Predictions of a model fitted to DFT for known or invented materials (not calculations).

Calculations on the HfAl<sub>3</sub>/β-Ga<sub>2</sub>O<sub>3</sub>(100) metal-semiconductor junction with ML-r²SCAN with HSE06 band edges (remark: this method failed a lab check) yield a Schottky barrier to the conduction band of 0.0 eV.